A fitted model's guesses for known or invented materials

ML-DFT-r2SCAN run on TiCoY glass (atomic ratio Ti:Co:Y = 77:16:7) (remark: a learned potential made the glass; the modulus is about 15% above a fully relaxed glass's) finished: modulus of elasticity in tension = 83 GPa
ML-DFT-r2SCAN run on FeNiLaBi glass (atomic ratio Fe:Ni:La:Bi = 37:33:18:12) (remark: a learned potential made the glass; the modulus is about 15% above a fully relaxed glass's) finished: modulus of elasticity in tension = 63 GPa
ML-r2SCAN+rVV10 run on Te–Zn–O glass (30.1 at.% Te, 4.9 at.% Zn and 65 at.% O) (remark: a learned potential made the glass) finished: modulus of elasticity in tension = 45.6 GPa
ML-r2SCAN+rVV10 run on amorphous Ta53Nb32Ge8Ti7 oxide (remark: a learned potential made the glass) finished: modulus of elasticity in tension = 81 GPa
ML-r2SCAN+rVV10 run on amorphous B47Si40P13 oxide (remark: a learned potential made the glass) finished: modulus of elasticity in tension = 41.7 GPa
ML-r2SCAN+rVV10 run on amorphous Co48Bi42Ti10 oxide (remark: a learned potential made the glass) finished: modulus of elasticity in tension = 63 GPa
ML-r2SCAN+rVV10 run on amorphous Si57Zr28H15 at 2.254 g/cm³ (remark: a learned potential made the glass) finished: modulus of elasticity in tension = 116 GPa
ML-r2SCAN+rVV10 run on P–Al–Ti–O glass (14.6 at.% P, 9.8 at.% Al, 8.1 at.% Ti and 67.5 at.% O) (remark: a learned potential made the glass) finished: modulus of elasticity in tension = 74 GPa
ML-r2SCAN+rVV10 run on amorphous In36Sn25Mg21Zr18 oxide (remark: a learned potential made the glass) finished: modulus of elasticity in tension = 121 GPa
ML-r2SCAN+rVV10 run on Si–Ca–Ti–O glass (25.5 at.% Si, 6.4 at.% Ca, 3.5 at.% Ti and 64.5 at.% O) (remark: a learned potential made the glass) finished: modulus of elasticity in tension = 65 GPa
ML-r2SCAN+rVV10 run on amorphous Ti49B33P18 oxide (remark: a learned potential made the glass) finished: modulus of elasticity in tension = 70 GPa
ML-r2SCAN+rVV10 run on BC glass (atomic ratio B:C = 47:53, mass density 2.692 g cm⁻³) (remark: a learned potential made the glass) finished: modulus of elasticity in tension = 415 GPa
ML-r2SCAN+rVV10 run on Si–Al–B–Y–O–N glass (23.3 at.% Si, 9.3 at.% Al, 3.1 at.% B, 3.1 at.% Y, 43.4 at.% O and 17.7 at.% N) (remark: a learned potential made the glass) finished: modulus of elasticity in tension = 121 GPa
ML-r2SCAN+rVV10 run on Ti–Ta–Ge–O glass (13 at.% Ti, 10.4 at.% Ta, 8.2 at.% Ge and 68.4 at.% O) (remark: a learned potential made the glass) finished: modulus of elasticity in tension = 87 GPa
ML-r2SCAN+rVV10 run on amorphous Si89W11 oxide (remark: a learned potential made the glass) finished: modulus of elasticity in tension = 60 GPa
ML-r2SCAN+rVV10 run on Si–Li–Na–O glass (28.1 at.% Si, 6.6 at.% Li, 3.9 at.% Na and 61.5 at.% O) (remark: a learned potential made the glass) finished: modulus of elasticity in tension = 61 GPa